Estimated by a model fitted to DFT

When Si on Al's site next to Te on O's site in α-Al2O3 is calculated with ML-predicted HSE06, the binding energy (positive if they attract) (Si_Al(-2) + Te_O(0) → Si_Al–Te_O(-2)) is 1.41 eV.
When La_int in charge state +3 in GaSb (zinc-blende) is calculated with surrogate r2SCAN, the migration barrier is 1.49 eV.
We ran ML-estimated HSE06 on the Se_S-F_i complex in 2H-MoS2 (P63/mmc) and found that its binding energy when E_F lies at mid-gap is -0.03 eV.
When Re_N bound to a nearest-neighbour N vacancy in ZrN (Fm-3m) (rock-salt) is calculated with surrogate r2SCAN, the migration energy is 3.8 eV.
We ran estimated HSE06 on interstitial Be next to interstitial N in wurtzite GaN (remark: shallow levels aren't counted) and found that its transition level for +2/+1 relative to the VBM is 0.95 eV.
We ran surrogate HSE06 on a single F atom replacing O with P on the Hf sublattice as its nearest neighbour in monoclinic HfO2 (P21/c) and found that its binding energy (positive if they attract) (F_O(-1) + P_Hf(-3) → F_O–P_Hf(-4)) is 1.66 eV.
When vacancy-mediated Li diffusion in GaP (F-43m) (zinc-blende, on Ga's site, paired with a vacancy of Ga, charge -5) is calculated with ML-predicted HSE06, the migration barrier is 1.78 eV.
When a nearest-neighbor pair of Ti at a Si site and S on the Si site in 4H-SiC (P63mc) is calculated with ML-HSE06 (remark: shallow levels aren't counted), the ε(0/-1) above the valence band maximum is 2.9 eV.
When vanadium in an interstitial position complexed with Cl in an interstitial position in c-elemental silicon is calculated with surrogate HSE06, the pairing energy for neutral defects (energy released on pairing) is 1.41 eV.
We ran ML-estimated HSE06 on interstitial Na beside Ta at a Si site in orthorhombic Si2N2O and found that its Fermi-level-dependent binding energy at mid-gap is -0.44 eV.
When Si on Ga's site next to interstitial Ni in beta-Ga2O3 (C2/m) is calculated with ML-predicted HSE06, the fixed-charge binding energy for Si_Ga(+1) + Ni_i(0) → Si_Ga–Ni_i(+1) is 0.02 eV.
When substitutional Zn on the Hf site paired with Ta substituting for Hf at nearest-neighbour distance in HfZrO4 (Pc) (an ordered alloy) is calculated with estimated HSE06 (remark: shallow levels aren't counted), the location of ε(+1/0) above the valence band edge is 0.94 eV.
We ran ML-predicted r2SCAN on interstitially diffusing Be carrying total charge +2 in WS2 (bulk 2H) and found that its migration barrier is 0.62 eV.
When one C atom in place of a host Ge atom directly beside a vacant O site in α-quartz GeO2 (P3121) is calculated with estimated HSE06, the defect-pair binding energy for C_Ge(0) + v_O(0) → C_Ge–v_O(0) is 0.21 eV.
We ran ML-estimated HSE06 on tellurium on the oxygen site beside calcium substituting for zirconium in monoclinic ZrO2 (P21/c) (remark: shallow levels aren't counted) and found that its +4/+2 level below the conduction band minimum is 4.03 eV.
We ran estimated HSE06 on the Ga_Ca-V_F pair in CaF2 (Fm-3m) (remark: shallow levels aren't counted) and found that its -2/-3 charge-state transition energy above the VBM is 9.22 eV.
When the first-neighbour pair formed by the In_Sn substitutional defect and Sr occupying one Sn site in rutile SnO2 (P42/mnm) is calculated with surrogate HSE06 (remark: shallow levels aren't counted), the transition level below conduction band (0/-1) is 1.88 eV.
When the Ga_La-Zr_La complex in hexagonal La2O3 is calculated with surrogate HSE06, the binding energy (attraction positive) for Ga_La(+1) + Zr_La(+1) → Ga_La–Zr_La(+2) is 0.18 eV.
We ran estimated HSE06 on a nearest-neighbor pair of Sr in place of one Mg atom and Ga at a Mg site in rock-salt MgO (remark: shallow levels aren't counted) and found that its transition level above valence band (+1/-1) is 5.63 eV.
When Ga on Ti's site next to I on O's site in tetragonal SrTiO3 is calculated with estimated HSE06, the neutral binding energy is 3.44 eV.
When nitrogen replacing an oxygen atom paired with a sodium atom at an interstitial site in anatase TiO2 is calculated with ML-estimated HSE06, the defect-pair binding energy for N_O(+5) + Na_i(+1) → N_O–Na_i(+6) is -0.32 eV.
When an extra, interstitial C atom next to a Li interstitial in zinc-blende GaAs (F-43m) is calculated with ML-predicted HSE06 (remark: shallow levels aren't counted), the position of the +1/0 level above the VBM is 0.74 eV.
When a nearest-neighbor pair of a Na interstitial and the O vacancy in quartz (SiO2) (P3221) is calculated with ML-predicted HSE06, the binding energy with the Fermi level at mid-gap is -0.02 eV.
We ran ML-estimated HSE06 on Y substituting for O in the first coordination shell of the Cu_Y substitutional defect in bixbyite Y2O3 and found that its binding energy (attraction positive) for Cu_Y(-2) + Y_O(-1) → Cu_Y–Y_O(-3) is 1.44 eV.
When the first-neighbour pair formed by a single Ge interstitial and one H atom in an interstitial position in diamond-cubic Ge is calculated with ML-estimated HSE06, the reaction energy gain for Ge_i(0) + H_i(+1) → Ge_i–H_i(+1) is 1.97 eV.
When interstitial vanadium diffusion in hafnium silicate (I41/amd) (zircon-type, 1+ charge state) is calculated with estimated DFT-r2SCAN, the migration barrier is 0.8 eV.
We ran surrogate HSE06 on the Te_O-H_i pair in bixbyite In2O3 (remark: shallow levels aren't counted) and found that its location of ε(+5/+3) above the valence band edge is 0.49 eV.
We ran estimated DFT-HSE06 on a vanadium interstitial next to a substitutional Ba impurity at the B site in h-BN (remark: shallow levels aren't counted) and found that its transition level ε(0/-1) measured down from the CBM is 0.38 eV.
We ran estimated HSE06 on a Be atom occupying a Ga site paired with W at an In site in crystalline InGaZnO4, with Ga and Zn ordered in rows and found that its complex binding energy for total charge 0 is 0.34 eV.
We ran ML-HSE06 on W_Zn + V_Zn complex [0] in ZnSe (zinc-blende) and found that its migration barrier is 1.99 eV.
When a single Fe interstitial and the Ga-on-Zr substitution side by side in ZrSiO4 (I41/amd) is calculated with ML-predicted HSE06, the binding energy associated with Ga_Zr(-1) + Fe_i(0) → Ga_Zr–Fe_i(-1) is 0.67 eV.
We ran estimated HSE06 on the Li interstitial and Hf substituting for Zn side by side in zinc-blende ZnS (remark: shallow levels aren't counted) and found that its +1/0 level, VBM-referenced is 3.1 eV.